Estimated by a model fitted to DFT

Crystal	System	Functional	E_bind (neutral defects, > 0 is attractive) [eV]
m-hafnium oxide	Li_i-C_Hf complex	ML-predicted hybrid DFT (HSE06)	2.8